Estimates only: a machine-learned model predicted what each named method would give, and no value below is a calculation or measurement. Some random noise has been added.

Turning to the Zr-Hf pair (Zr_Si–Hfᵢ) in zinc-blende SiGe (F-43m, modeled as an ordered alloy), the estimated hybrid DFT (HSE06) binding energy (positive if they attract) (between neutral defects) amounts to 1.8 eV.
The segregation energy (best interface site versus semiconductor bulk, negative values favour pile-up) that estimated DFT (r2SCAN) assigns to the Cr interstitial at the buried interface of Mo3Si-covered Si(110) (remark: an idealized interface) is -2.3 eV.
The estimated DFT (r2SCAN) interface segregation energy (lowest-energy interface site minus semiconductor bulk site) for B on the Ge sublattice at the Ge(110) face beneath a layer of EuSi2 (remark: an idealized interface) is -0.8 eV.
The estimated hybrid DFT (HSE06) data give the pair binding energy (neutral defects, > 0 is attractive) for the Co–Fe complex (Co_Ge–Fe_i) in Ge as 1.8 eV.
As for Si replacing O neighboring interstitial Na in cuprous oxide (Cu2O) (#224), the binding energy of the complex (energy released on pairing) for neutral defects with estimated hybrid DFT (HSE06) comes out at 1.3 eV.
Based on estimated r²SCAN+rVV10, the separation energy per unit area (after relaxation, impurity kept on the side that minimizes the energy) for the Sn(100)/W2C(111) (ζ-Fe2N structure) interface with F at 1 monolayer coverage (remark: this method has passed no lab check, and failed one on pairs that react) is estimated at 0.4 J m-2.
For a system consisting of a vacancy of Ge next to interstitial Cr in zinc-blende SiGe (F-43m, an ordered alloy), the estimated hybrid DFT (HSE06) binding energy (positive if they attract) (between neutral defects) is 2.9 eV.
With estimated hybrid DFT (HSE06), the binding energy (drop in energy from two distant neutral defects to one neutral pair) for one Sb atom in place of a host Se atom next to substitutional N on the Se site in 1L-WSe2 is about 1.1 eV.
The estimated DFT (r2SCAN) result for the bulk-to-interface segregation energy of the Nb interstitial at the interface of Al (fcc) on Si(001) (remark: an idealized interface) is about -1.7 eV.
The estimated DFT (r2SCAN) number for the impurity-modified work of separation of Cr(110) on VC(110) (rock salt structure) with N at a coverage of 0.75 ML trapped beneath the film (remark: not checked against measurements) is about 3.13 J m-2.
The predicted trapping energy (energy released when the neutral cluster binds one more neutral interstitial) for an extra Ru atom between lattice sites added to a vacancy with two As on neighbouring lattice sites in diamond cubic Si, using estimated hybrid DFT (HSE06), is 3.1 eV.
